orthorhombic NaPO$_{3}$ (Pnma) / ML-DFT-r2SCAN / hole effective mass m$_{p}$* 6.6 mₑ
triclinic Ba$_{4}$Na$_{3}$Sr$_{2}$Cd$_{6}$As$_{9}$ (P$\bar{1}$) / ML-r2SCAN+rVV10 / hole effective mass m$_{p}$* 0.49 mₑ
hexagonal NaCaAs (P$\bar{6}$2m) / ML-DFT-r2SCAN / hole effective mass m$_{p}$* 0.50 mₑ
monoclinic Tl$_{2}$NiV$_{3}$O$_{8}$ (C2) / ML-r2SCAN+U / hole effective mass m$_{p}$* 8.5 mₑ